A fitted model's guesses for known or invented materials (not calculations).

## Ba₇CdIr₂O₁₂ in No. 155
ML-r2SCAN meta-GGA results
E_form: -2.27 eV/atom

## LaCu₂ in contact with c-BN(001)
ML-r2SCAN with HSE06 band edges results
remark: this method failed a lab check
n-type Schottky barrier height: 3.59 eV

## VCu₂P₆Pb₂O₂₁ in No. 61, (100) surface plane
ML-r2SCAN+U+rVV10 results
surface formation energy: 0.74 J/m2

## junction between Ga₀.₆₈₇₅Al₀.₃₁₂₅P and aluminum arsenide on GaAs(001)
ML-HSE06+SOC results
remark: this method failed a lab check
valence band offset of Al₀.₃₁₂₅Ga₀.₆₈₇₅P with respect to AlAs: 0.10 eV

## amorphous As50La39Ti11 oxide
an ML model of a learned potential results
ρ: 4.88 g/cm^3

## junction between sodium niobate and PbGe₀.₂₅Ti₀.₇₅O₃ on NaTaO₃(001)
an ML model of a dielectric-dependent hybrid+SOC results
remark: this method failed a lab check
conduction band offset of PbTi₀.₇₅Ge₀.₂₅O₃ with respect to NaNbO₃: 0.28 eV

## two-layer AlSnSe slab
ML-r2SCAN+rVV10 results
remark: this method failed a lab check
separation work: 0.259 J/m2

## a-Ag₀.₄₃Se₀.₂₇S₀.₃
ML-r2SCAN+rVV10 results
remark: a learned potential made the glass
energy of formation: 0.01 eV/atom